Surrogate-model predictions for known or invented materials:

ML WSSe (Se side down) on a Ti₂CCl₂ electrode was studied in ML-r2SCAN+rVV10, where its Wad (unrelaxed) equals 0.29 J/m2.

Within ML-HSE06 + spin-orbit coupling, Ga₀.₃₇₅Al₀.₆₂₅N/Al₀.₈₇₅In₀.₁₂₅N on a (0001) ZnO substrate (remark: this method failed a lab check) is found to have a conduction band offset (second layer relative to the first layer) of -0.05 eV.